Learned estimates of DFT results for known or invented materials

Y6AuP2S3 (C2/m)
functional: ML-r2SCAN
universal elastic anisotropy index: 0.76

Sr2SiSe2S2 (P21/m)
functional: ML-r2SCAN+rVV10
universal elastic anisotropy index: 0.91

Ti4NbVAgPd (P4/mmm)
functional: ML-r2SCAN
universal elastic anisotropy index: 0.88

IrSb2Se2Br4 (P-1)
functional: ML-r2SCAN+rVV10
universal elastic anisotropy index: 3.1

CaGe2NbO7 (C2)
functional: ML-r2SCAN
universal elastic anisotropy index: 1.84

C8H10KNO6S (P-1)
functional: ML-r2SCAN+rVV10
universal elastic anisotropy index: 4.0

La3Zr2Au (P4/mmm)
functional: ML-r2SCAN
universal elastic anisotropy index: 0.56

Li14TiZn (P-6m2)
functional: ML-r2SCAN
universal elastic anisotropy index: 1.18

Ba3Ag2Cu4 (C2/m)
functional: ML-r2SCAN
universal elastic anisotropy index: 0.243

ScSiO (P4/nmm)
functional: ML-r2SCAN
universal elastic anisotropy index: 1.65

Nb4ZnSi4 (C2/m)
functional: ML-r2SCAN
universal elastic anisotropy index: 0.199

Mg5Cr4GaBiSb3 (R-3m)
functional: ML-r2SCAN
universal elastic anisotropy index: 0.37

EuZn2SnP3 (P3m1)
functional: ML-r2SCAN
universal elastic anisotropy index: 0.43

MgPtPd2 (Cmcm)
functional: ML-r2SCAN
universal elastic anisotropy index: 1.25

Sr2GaBiAs (P21/m)
functional: ML-r2SCAN+rVV10
universal elastic anisotropy index: 1.10

Zr2Ti3Al6Si4Pt6 (P2/m)
functional: ML-r2SCAN
universal elastic anisotropy index: 0.188